Properties predicted by machine learning for possibly hypothetical materials (not simulated directly):

ML-r²SCAN+rVV10 with HSE06 band edges run on ScPO4 (100) with a Cu (111) overlayer finished: Schottky barrier Φn = 2.10 eV
ML-r²SCAN+rVV10 with HSE06 band edges run on LiTaO3 (10−10) with a CuAu (101) overlayer finished: Schottky barrier Φn = 1.71 eV
ML-r²SCAN+rVV10 with HSE06 band edges run on Rh(111) on Li-ended LiAlO2(101) (γ-LiAlO2 structure) finished: Schottky barrier Φn = 3.00 eV
ML-r²SCAN+rVV10 with HSE06 band edges run on Fe(110) on LaOBr(001) (matlockite structure) finished: Schottky barrier Φn = 1.29 eV
ML-r²SCAN+rVV10 with HSE06 band edges run on Sr-terminated SrHfO3 (101) with a Tl (0001) overlayer finished: Schottky barrier Φn = 2.74 eV
ML-r²SCAN+rVV10 with HSE06 band edges run on Sn-terminated CaSnO3 (010) with a W (110) overlayer finished: Schottky barrier Φn = 0.81 eV
ML-r²SCAN+rVV10 with HSE06 band edges run on HfSiO4 (100) with a Sb (0001) overlayer finished: Schottky barrier Φn = 2.67 eV
ML-r²SCAN+rVV10 with HSE06 band edges run on YF3 (010) with a Zn (0001) overlayer finished: Schottky barrier Φn = 3.57 eV
ML-r²SCAN+rVV10 with HSE06 band edges run on polar orthorhombic hafnia-structured ZrO2 (100) with a Cu (001) overlayer finished: Schottky barrier Φn = 1.33 eV
ML-r²SCAN+rVV10 with HSE06 band edges run on Au(111) on Nb2O5(100) (B-type pentoxide structure) finished: Schottky barrier Φn = 0.48 eV
ML-r²SCAN+rVV10 with HSE06 band edges run on W(110) on LiTaO3(10−10) (lithium niobate structure) finished: Schottky barrier Φn = 1.03 eV
ML-r²SCAN+rVV10 with HSE06 band edges run on Y2SiO5 (−111) with a Ni (001) overlayer finished: Schottky barrier Φn = 2.95 eV
ML-r²SCAN+rVV10 with HSE06 band edges run on ZnTiO3 (10−14) with a Ni (111) overlayer finished: Schottky barrier Φn = 1.51 eV
ML-r²SCAN+rVV10 with HSE06 band edges run on CuPd(110) on LaPO4(010) (monazite structure) finished: Schottky barrier Φn = 3.98 eV
ML-r²SCAN+rVV10 with HSE06 band edges run on TiAl(101) on MgGa2O4(001) (spinel structure) finished: Schottky barrier Φn = 0.79 eV
ML-r²SCAN+rVV10 with HSE06 band edges run on YAlO3 (010) with a Re (0001) overlayer finished: Schottky barrier Φn = 3.85 eV